Estimates from a network trained on simulations for real and hypothetical materials:

crystal, theory, remark, result
β-Al1.25Ga0.75O3/β-Al0.75In0.5Ga0.75O3 on β-Al0.5In0.5GaO3(−201), an ML model of a dielectric-dependent hybrid + spin-orbit coupling, this method failed a lab check, barrier height for holes going from β-Al1.25Ga0.75O3 to β-Al0.75In0.5Ga0.75O3 -0.40 eV
SrSnxTi1−xO3 (x = 0.75)/PbZrO3 interface grown on Ba0.5Sr0.5Hf0.5Sn0.5O3(001), an ML model of a dielectric-dependent hybrid + spin-orbit coupling, this method failed a lab check, barrier height for holes going from SrSn0.75Ti0.25O3 to PbZrO3 -1.15 eV
β-(AlxGa1−x)2O3 (x = 0.625)/β-(AlxGa1−x)2O3 (x = 0.375) interface grown on β-Ga2O3(−201), an ML model of a dielectric-dependent hybrid + spin-orbit coupling, this method failed a lab check, barrier height for holes going from β-Al1.25Ga0.75O3 to β-Al0.75Ga1.25O3 -0.16 eV
β-(InxGa1−x)2O3 (x = 0.125)/β-Al1.25In0.5Ga0.25O3 interface grown on β-Al0.25Ga1.75O3(−201), an ML model of a dielectric-dependent hybrid + spin-orbit coupling, this method failed a lab check, barrier height for holes going from β-In0.25Ga1.75O3 to β-Al1.25In0.5Ga0.25O3 0.04 eV